compound	theory	interface dipole [eV]
CuAu3 (100) (Pm-3m)/Si3N4 (10-10) (P63/m) interface	ML-r2SCAN+rVV10	-1.0
AlGaAs2 (100) (P-4m2) [zincblende (110)]/BaZnOS (001) (Cmcm) interface	ML-r2SCAN+rVV10	1.3